Estimates for ideal, clean interfaces

We ran estimated r2SCAN+rVV10 on Fm-3m Al (100) on top of Cmcm ZrTe5 (010) and found that its interfacial work of separation is 0.41 J m-2. When Pnma GaO2H (100) on top of P6_3/mmc BN (0001) is calculated with estimated r2SCAN+rVV10, the interfacial work of separation is 0.27 J m-2. We ran estimated r2SCAN+rVV10 on I4/mcm Ni2B (101) on top of R-3c AlF3 (10-11) (remark: this method failed a lab check: work of separation) and found that its interfacial work of separation is 0.6 J m-2. We ran estimated r2SCAN+rVV10 on Pm-3m YZn(100) on Fm-3m Al(100) and found that its interfacial work of separation is 2.52 J m-2. When I4/mmm TaNi2(001) on Fm-3m TiN(100) is calculated with estimated r2SCAN+rVV10, the interfacial work of separation is 3.61 J m-2. When Fm-3m Co (100) on top of P6_3/mmc Pt2Si3 (10-10) is calculated with estimated r2SCAN+rVV10, the interfacial work of separation is 3.44 J m-2. When Fm-3m La (100) on top of I4/mmm TiGa3 (101) is calculated with estimated r2SCAN+rVV10, the interfacial work of separation is 2.74 J m-2. When P-43m Cu3NbSe4 (110) on top of P4/nmm TmOI (001) is calculated with estimated r2SCAN+rVV10, the interfacial work of separation is 0.32 J m-2. We ran estimated r2SCAN+rVV10 on Cmcm NiB (111) on top of Fm-3m Au (110) and found that its interfacial work of separation is 2.54 J m-2. When Pnma MoGe2(001) on I4/m CsAgO(110) is calculated with estimated r2SCAN+rVV10 (remark: this method failed a lab check: work of separation), the interfacial work of separation is 0.74 J m-2. We ran estimated r2SCAN+rVV10 on Fm-3m Ni (100) on top of Pnnm RuAs2 (101) (remark: this method failed a lab check: work of separation) and found that its interfacial work of separation is 3.25 J m-2. When F-43m ZnS(111)B on Fd-3m Si(111) is calculated with estimated r2SCAN+rVV10, the interfacial work of separation is 1.63 J m-2. When P-3m1 HfS2 (0001) on top of R-3 BaSnF6 (11-20) is calculated with estimated r2SCAN+rVV10, the interfacial work of separation is 0.23 J m-2. When P6_3/mmc Be (10-11) on top of Pnma Cr3C2 (001) is calculated with estimated r2SCAN+rVV10, the interfacial work of separation is 4.13 J m-2. We ran estimated r2SCAN+rVV10 on P6_3/mmc Ru (0001) on top of Fd-3m LaRh2 (100) and found that its interfacial work of separation is 3.63 J m-2. When P4/nmm ZrS (001) on top of P6_3mc CdSe (11-20) is calculated with estimated r2SCAN+rVV10 (remark: this method failed a lab check: work of separation), the interfacial work of separation is 0.58 J m-2. We ran estimated r2SCAN+rVV10 on Pbcn Rh2O3 (100) on top of Pmc2_1 AlGaN2 (100) [wurtzite (11-20)] and found that its interfacial work of separation is 3.81 J m-2. When I4/mcm Cr5B3 (101) on top of Pm-3m TiIr3 (110) is calculated with estimated r2SCAN+rVV10, the interfacial work of separation is 5.73 J m-2. When Fm-3m Ni (110) on top of R-3 MnTiO3 (0001) is calculated with estimated r2SCAN+rVV10 (remark: this method failed a lab check: work of separation), the interfacial work of separation is 1.56 J m-2. We ran estimated r2SCAN+rVV10 on Cmcm ZrSi (010) on top of R-3m PdCoO2 (0001) and found that its interfacial work of separation is 4.88 J m-2. When I4_1/amd Mo2N (001) on top of Cmcm YSi (001) is calculated with estimated r2SCAN+rVV10, the interfacial work of separation is 2.43 J m-2. We ran estimated r2SCAN+rVV10 on Fm-3m ZrN (100) on top of P-1 Nb2Se9 (001) (remark: this method failed a lab check: work of separation) and found that its interfacial work of separation is 1.2 J m-2. We ran estimated r2SCAN+rVV10 on P6_3/mmc BN (0001) on top of R3m RbIO3 (11-20) and found that its interfacial work of separation is 0.29 J m-2. We ran estimated r2SCAN+rVV10 on P4/nmm InBi(001) on P6/mmm MgB2(10-11) and found that its interfacial work of separation is 0.81 J m-2. We ran estimated r2SCAN+rVV10 on I4/mmm ZrH2(112) on I4/mcm Mo5Si3(101) and found that its interfacial work of separation is 3.38 J m-2. When P4_12_12 Ti5Si4 (001) on top of Fm-3m Rb2PtCl6 (110) is calculated with estimated r2SCAN+rVV10 (remark: this method failed a lab check: work of separation), the interfacial work of separation is 1.56 J m-2. We ran estimated r2SCAN+rVV10 on Fm-3m Cu (110) on top of I4/mmm Ba2PbO4 (001) (remark: this method failed a lab check: work of separation) and found that its interfacial work of separation is 1.36 J m-2. We ran estimated r2SCAN+rVV10 on I4_1md NbAs (001) on top of I4/mmm TaNi2 (001) and found that its interfacial work of separation is 4.36 J m-2. When P6_3/mmc Re (10-10) on top of P4/mmm CuAu (101) is calculated with estimated r2SCAN+rVV10, the interfacial work of separation is 3.82 J m-2. When Pm-3m FeCo (110) on top of Fm-3m LiBr (110) is calculated with estimated r2SCAN+rVV10 (remark: this method failed a lab check: work of separation), the interfacial work of separation is 0.64 J m-2. We ran estimated r2SCAN+rVV10 on Fddd TiSi2 (111) on top of Pmn2_1 Cu2MgSiS4 (010) (remark: this method failed a lab check: work of separation) and found that its interfacial work of separation is 0.79 J m-2. We ran estimated r2SCAN+rVV10 on Fmmm Cs2P3 (111) on top of I-42d CuInSe2 (101) and found that its interfacial work of separation is 0.5 J m-2.